All values below are estimates from a machine-learned model of what the named method would give, not calculations or measurements. Some random noise has been added.

Modelling diamond-cubic Ge containing interstitial O attached to the Be2V complex (remark: all defects neutral) with ML-predicted HSE06 hybrid DFT, one finds that the stepwise interstitial binding energy is about 3.1 eV.
For the Hfᵢ-Agᵢ associate in sinoite (disilicon dinitride oxide), the pairing energy for neutral pair from neutral constituents (> 0 is attractive) expected from ML-predicted HSE06 hybrid DFT is 0.70 eV.
The ML-predicted HSE06 hybrid DFT prediction for the binding energy (positive if they attract) (between neutral defects) of the ruthenium-sulfur pair (Ru(Si)–S(Si)) in zinc-blende SiGe (ordered alloy) is 1.6 eV.
The ML-predicted HSE06 hybrid DFT number for the complex binding energy (isolated defects minus complex) for neutral pair from neutral constituents of a Ta interstitial defect paired with Ru on the Zn site in zinc-blende ZnS is 3.9 eV.
Within the ML-predicted HSE06 hybrid DFT approximation, the E_b for neutral pair from neutral constituents (positive if bound) for Cu on Ge's site next to interstitial W in diamond-cubic Ge (Fd-3m) takes the value about 1.95 eV.
We consider the H-Ta pair (H_Si–Taᵢ) in zinc-blende Si₀.₅Ge₀.₅ (F4̄3m, ordered alloy phase), for which the ML-predicted HSE06 hybrid DFT binding energy (positive if they attract) (between neutral defects) is about 2.6 eV.
We consider a phosphorus–nitrogen defect pair (P_Ge–N_Ge) in zinc-blende Si0.5Ge0.5 (chemically ordered alloy), for which the ML-predicted HSE06 hybrid DFT pairing energy (neutral defects, > 0 is attractive) is 0.9 eV.
Estimated bulk-to-interface transfer energy (dopant energy at the best interface site minus that in the semiconductor) for a single Zn atom replacing Ge sitting between the Au (fcc) film and the Ge(111) surface (remark: an idealized interface) (ML-predicted r2SCAN meta-GGA): -0.4 eV.
The binding energy (positive if they attract) (between neutral defects) that ML-predicted HSE06 hybrid DFT assigns to the Pdᵢ-Ni_Si complex in 4H-carborundum is 4.88 eV.
The ML-predicted r2SCAN meta-GGA best-site segregation energy for one Ru atom in an interstitial position at the buried interface of AuGa-covered SiGe(110) (remark: an idealized interface) is -2.1 eV.
The binding energy (energy released when two neutral defects form a neutral pair) that ML-predicted HSE06 hybrid DFT assigns to an adsorbed Sc atom paired with Zr substituting for W at nearest-neighbour distance in monolayer WSe₂ is 2.3 eV.
The ML-predicted HSE06 hybrid DFT data give the binding energy (positive if they attract) (between neutral defects) for the (Cᵢ–Y_Zr) defect complex in ordered Hf₀.₅Zr₀.₅O₂ (Pc, an ordered alloy) as 2.1 eV.
Based on ML-predicted r2SCAN meta-GGA, the dopant segregation energy (positive if the dopant prefers the semiconductor interior to every interface site) for one Ga atom in place of a host Ge atom at the junction of ZrGe and Ge(100) (remark: an idealized interface) is estimated at about -0.62 eV.
Property: binding energy E<sub>b</sub> for neutral pair from neutral constituents (positive if bound); system: the Va<sub>Al</sub>–Sb<sub>N</sub> pair in 2H-aluminum nitride; ML-predicted HSE06 hybrid DFT value: 7.8 eV.
In the case of an interface holding 8.8e14 atoms/cm² of Zr between Cu(111) and ZrO₂(101) (tetragonal zirconia structure) (remark: this method failed a lab check: a work of adhesion's change between two substrates), the relaxed film-substrate work of separation from ML-predicted r²SCAN+rVV10 is 2.7 J/m^2.
Note that the ML-predicted HSE06 hybrid DFT incremental interstitial binding energy for one N atom in an interstitial position added to a vacancy decorated with four N on adjacent substitutional sites in diamond-cubic Ge (Fd-3m) (remark: all defects neutral) is 2.6 eV.
The table lists the ML-predicted HSE06 hybrid DFT binding energy Eb (neutral pair from neutral constituents, positive = bound) for Na on Sc's site next to interstitial Ta in cubic Sc2O3 (Ia-3) as 6.4 eV.
The ML-predicted HSE06 hybrid DFT prediction for the pair binding strength (energy by which the neutral pair lies below its separate neutral constituents) of monolayer MoS₂ with one La atom in place of a host Mo atom sitting right next to Ge substituting for Mo is about 1.7 eV.
